Output of a DFT surrogate for possibly hypothetical materials (not first-principles results).

Task: estimate the ML-r2SCAN+SOC result for SrLaBr5 (space group C2/c).
Answer: conduction spin splitting coefficient α 0.0000 eV Å

Task: estimate the ML-r2SCAN+SOC result for Cs6K6IBr10Cl (space group P-1).
Answer: conduction spin splitting coefficient α 0.0000 eV Å

Q: What does ML-r2SCAN+SOC give for NF3 (space group P-3)?
A: The conduction spin splitting coefficient α is 0.0000 eV Å.

Q: What does ML-r2SCAN+SOC give for Na4SiSe4 (space group Pnma)?
A: The conduction spin splitting coefficient α is 0.0000 eV Å.